Estimated by a model fitted to DFT

cubic Ag(110)/monoclinic Bi₂O₃(10-1) junction by surrogate r2SCAN+rVV10 (remark: this method failed a lab check: work of separation) -> work of separation 0.6 J/m²
rhombohedral HgIn(10-14)/trigonal PdTe₂(0001) junction by surrogate r2SCAN+rVV10 -> work of separation 0.9 J/m²